Predictions of a model fitted to DFT for materials that may not exist (not first-principles results):

formula; space group; case; theory; migration energy [eV]
GaB2; P6/mmm, #191; B_i migration, path: the easiest; ML-r²SCAN on a learned potential's paths; 0.5